Predictions of a model fitted to DFT for materials that may not exist (not calculations)

We ran ML-DFT (r2SCAN) on the (001) surface of Ca2La4Al3Cu9 [C222] and found that its work function is 2.91 eV. When PbSbS [No. 67] is calculated with ML-DFT-LDA, the estimated band gap is 0.00 eV.